Estimates from a network trained on simulations for materials that may not exist (not simulated directly)

According to ML-r2SCAN, Tc3Lu on amorphous Al2O3 (remark: a learned potential made the glass) has a unrelaxed work of separation of 2.92 J/m². At the ML-r2SCAN level, the BeNi/amorphous ZrO<sub>2</sub> interface (remark: a learned potential made the glass) shows a unrelaxed work of separation of 2.87 J/m².